- Hg3BeS4 [R3m]: ML-HSE06 optical permittivity ε_opt 7.13
- Na3MoN3 [#7], N_i: ML-r2SCAN with HSE06 band edges (remark: further charges may be stable) (0/+1) thermodynamic transition level above the valence band edge 1.00 eV
- zinc metasilicate [#161]: ML-r²SCAN predicted VBM–CBM gap 4.26 eV
- amorphous Si0.44Ti0.39Nb0.17O2.08: ML-r2SCAN+rVV10 (remark: a learned potential made the glass) formation energy relative to the pure elements -3.04 eV atom⁻¹
- CaReF6 [#148]: ML-r²SCAN effective hole mass 22.0 m₀
- Pt [Fm-3m], dilute Mn solute: ML-r²SCAN heat of solution ΔH_sol from the pure element -2.15 eV
- amorphous La0.78Si0.22O1.61: ML-r2SCAN+rVV10 (remark: a learned potential made the glass) formation energy relative to the pure elements -3.60 eV atom⁻¹
- VCrNi14 [#123]: ML-r²SCAN predicted VBM–CBM gap 0.00 eV
- N2PdH6 [#139], (110) slab: ML-r²SCAN ionization energy 4.44 eV
- hexagonal BN (0001)/cuprite Cu2O (110) heterostructure: ML-r2SCAN+rVV10 with HSE06 band edges E_v(BN) - E_v(Cu2O) -2.62 eV
- Be4GeSiSe4 [#160]: an ML model of an optimally tuned hybrid with spin-orbit coupling predicted VBM–CBM gap 1.84 eV
- K2MgGeSe4 [#121]: ML-HSE06 predicted VBM–CBM gap 2.87 eV
- C4H4BaO6 [C2]: ML-r2SCAN+rVV10 predicted VBM–CBM gap 5.07 eV
- Ac2Tc2O7 [#227], (310) slab: ML-r²SCAN ionization energy 3.50 eV
- ditin trioxide [#62], (100) slab: ML-r2SCAN+rVV10 E_surf 0.34 J/m^2
- DyRhBi3 [#107]: ML-r²SCAN shear modulus μ 18.0 GPa
- Nb5In3N [#193]: ML-r²SCAN bulk modulus 160 GPa
- O7H13Ga3 [#2]: ML-HSE06 predicted VBM–CBM gap 5.39 eV
- Ba7MgSn14Hg7As28P2 [#2], H_i: ML-HSE06 (remark: further charges may be stable) (0/+1) thermodynamic transition level above the valence band edge 0.56 eV
- Ag (111) on KBr (001): ML-r2SCAN+rVV10 with HSE06 band edges n-type barrier height 2.42 eV
- Hf (0001)/MoSSe monolayer (Se side down) junction: ML-r2SCAN+rVV10 unrelaxed interfacial cleavage energy 2.12 J/m^2
- Rh2B [Pnnm]: ML-r²SCAN plasma energy 4.42 eV
- amorphous Zr90Ni10: ML-r²SCAN (remark: a learned potential made the glass; the modulus is about 15% above a fully relaxed glass's) Young's modulus 64 GPa
- Li2ThPt2 [#139]: ML-r²SCAN plasma energy 4.43 eV